Machine-learning estimates, not calculations

With ML-estimated HSE06, we obtain for Lu on Hf's site next to Sn on Hf's site in monoclinic HfO2 (remark: shallow levels aren't counted) a transition level above valence band (-1/-3) of 4.73 eV.